Estimates, from a fitted model

Columns: ML-estimated band gap [electronvolts]; ML-estimated heat of formation [eV/atom]; ML-estimated Debye θ [kelvin]; ML-estimated mean atomic volume [Å³]
Ni3B1.92Sm0.08Se6 is 1.04, -0.35, 238, 17.66
KRu2B3O13 (C2/c, monoclinic) is 1.73, -1.6, 319, 13.69
MgSi2(BO4)2 is 8.45, -3.0, 807, 10.00
Cu2WS2.8Se1.2 is 2.04, -0.48, 214, 22.2
Bi5C2I9 (P21/c, monoclinic) is 0.90, -0.07, 97.9, 36.7
Tl0.2Rb1.8SiSe4 is 2.05, -0.9, 150, 31.7
FeSb1.6Bi0.4S4 is 0.79, -0.38, 237, 21.8
NiGeN2 is 1.83, -0.08, 584, 10.12
InP0.91Sb0.09 is 1.14, -0.32, 288, 26.1
K9Gd13S24 is 3.56, -2.2, 261, 26.4
Na2PdBr4 is 1.77, -1.3, 160, 28.9
ZnAl1.2Ga0.8Se4 is 3.02, -0.9, 272, 23.7
NaIn5Te8 is 1.18, -0.49, 148, 34.8
InS3 is 2.19, -0.52, 220, 22.7
AsMn3O4 (I-42m, tetragonal) is 2.93, -1.8, 393, 12.88
cesium hexabromoselenate(IV) is 2.19, -1.1, 125, 34.1
Tl4As3FeS8 is 1.52, -0.34, 167, 25.0
VYMo0.5S1.5O8 is 2.34, -2.3, 378, 13.20
ZnI1.85Cl0.15 is 4.31, -0.80, 128, 36.8
SiS3Pt is 1.88, -0.65, 222, 20.6
RbYPdSe3 is 1.30, -1.4, 192, 27.2
B0.7C0.3N0.67 is 5.38, -1.0, 1612, 6.60
AlBi(SO3)3 is 4.13, -1.7, 319, 13.91
ZnBiCl2O is 2.83, -1.3, 210, 20.6